Rough figures, taken from calculations and perturbed at random

## monoclinic ZrO2, complex of a N_O substitution and Sr in place of one Zr atom
approximate HSE06 results
remark: N_O–Sr_Zr(+5) may not be converged; the host may rearrange around Sr_Zr(0)
stabilization energy of the pair in N_O(+5) + Sr_Zr(0) → N_O–Sr_Zr(+5): 1.08 eV

## monoclinic HfO2, Sr_Hf-W_Hf complex
approximate HSE06 results
remark: the host may rearrange around Sr_Hf–W_Hf(+2); the host may rearrange around Sr_Hf(0)
complex binding energy, Sr_Hf(0) + W_Hf(+2) → Sr_Hf–W_Hf(+2): 0.19 eV